Rough figures, taken from calculations and perturbed at random

According to approximate HSE, an As–Mg defect pair (As_Ga–Mg_Ga) in AsGa has a binding energy Eb (positive if bound) for As_Ga⁺¹ + Mg_Ga⁻¹ ⇌ (As_Ga-Mg_Ga)⁰ of 0.09 eV.
According to approximate HSE, a Sn–W defect pair (Sn_In–W_In) in GaInO4Zn (space group P2/m, monoclinic) (ordered alloy) has a binding energy Eb (positive if bound) for EF at the CBM of -0.17 eV.
According to approximate HSE, a N–Y defect pair (N_O–Y_Hf) in hafnon (HfO4Si) has a binding energy Eb (positive if bound) for N_O⁻¹ + Y_Hf⁻¹ ⇌ (N_O-Y_Hf)⁻² of -0.89 eV.
According to approximate HSE, a C–C defect pair (C_Ga–C_N) in GaN (remark: the host may rearrange around C_Ga–C_N(+3)) has a binding energy Eb (positive if bound) for C_Ga⁺² + C_N⁺¹ ⇌ (C_Ga-C_N)⁺³ of 2.29 eV.
According to approximate HSE, Ga on In's site next to interstitial O in bixbyite In2O3 (space group Ia-3) has a binding energy Eb (positive if bound) for Ga_In⁰ + O_i⁺¹ ⇌ (Ga_In-O_i)⁺¹ of 0.5 eV.
At the approximate HSE level, an O–O defect pair (O_i–O_i) in monoclinic HfO2 (remark: O_i–O_i(-4) may not be converged) shows a binding energy Eb (positive if bound) for O_i⁻² + O_i⁻² ⇌ (O_i-O_i)⁻⁴ of -0.6 eV.
According to approximate HSE, a Ga–O defect pair (Ga_Al–O_i) in alpha-Al2O3 has a transition level ε(-2/0) measured down from the CBM of 4.15 eV.
According to approximate HSE, a C–C defect pair (C_Si–C_Si) in beta-N4Si3 has a transition level ε(0/+1) measured from the VBM of 0.85 eV.